ML-r2SCAN meta-GGA gives Ir9 Mo5 Nb9 Ti1 (Pm-3m, No. 221) (remark: without LO-TO splitting) a highest zone-center phonon of 266 cm⁻¹.
ML-GW (G₀W₀@r2SCAN) gives As1 Ba2 La1 O12 W2 (I41/a, No. 88) a predicted band gap of 6.8 eV.
ML-r2SCAN meta-GGA gives Cl6 Cu1 Pd1 (Cc, No. 9) (remark: without LO-TO splitting) a highest zone-center phonon of 362 cm⁻¹.
an ML model of a dielectric-dependent hybrid with spin–orbit coupling predicts that the junction between β-Ga1.75In0.25O3 and β-Ga0.5Al1.5O3, strained to β-Al1.25Ga0.75O3 (001) (remark: this method failed a lab check) has an electron barrier from the first layer into the second of 1.7 eV.